Machine-learning estimates, not calculations

monoclinic Pt6Si5(001)/tetragonal BaNb4O6(100) interface
functional: estimated r2SCAN+rVV10
ideal work of separation: 2.84 J/m^2

R-3 Pd20Te7(01-12) on Pm-3m Pd3Sn(100)
functional: estimated r2SCAN+rVV10
ideal work of separation: 2.79 J/m^2